Approximate values: calculated results with some random noise added.

The short answer is that the approximate r²SCAN segregation energy per point defect for the C-decorated (10-11) grain boundary of Ru (interstitial site no. 2) is about -0.75 eV.
For the segregation energy per point defect for a (10-13) grain boundary in Ru with its roomy atom taken out, the approximate r2SCAN (Ansatz, relaxing) value is about -0.05 eV.
The approximate r2SCAN (Ansatz, on a learned potential's structure, mesh ang: 32) number for the segregation energy per point defect of a Σ = 9 (114) CSL boundary in copper with the atom at the expanded site replaced by sulfur is -0.40 eV.
For a Σ19(116) grain boundary in Rh with H in hole 1 and S in hole 3 and H for its roomy atom and P for its tight atom, we find the approximate r2SCAN (Ansatz, on a learned potential's structure, mesh ang: 32) segregation energy per point defect to be about -0.54 eV.
Result for a Σ27(115) grain boundary in Co with H in hole 1 and H in hole 3 and P for its tight atom, approximate r2SCAN (VASP) level, segregation energy per point defect: -0.05 eV.
For a Σ5(310) copper grain boundary with sulfur segregated to interstitial site 1 in a 2-fold supercell, we find the approximate r2SCAN (Ansatz, relaxing) segregation energy per point defect to be about -0.35 eV.
Note that the approximate r2SCAN (Ansatz, on a learned potential's structure, coarse mesh) segregation energy per point defect for the Rh Σ5(210) GB with S and B interstitials at sites 1 and 2, respectively is -1.16 eV.
Our approximate r²SCAN estimate of the segregation energy per point defect for a Σ19(331) grain boundary in Cu with S for its roomy atom, in a 2-fold cell is -0.84 eV.
For Σ9(221) Mo with O_i at GB site 1, we find the approximate r²SCAN segregation energy per point defect to be about -2.5 eV.
The table lists the approximate r2SCAN (VASP, on a learned potential's structure, coarse mesh) segregation energy per point defect for a Σ9(114) grain boundary in Mo with O in hole 1 and C in hole 3 as -1.78 eV.
If approximate r²SCAN is used for a Σ = 19 (331) copper grain boundary, modeled in a supercell 2 times the base cell, with a substitutional phosphorus solute on the expanded site, the resulting segregation energy per point defect is -0.29 eV.
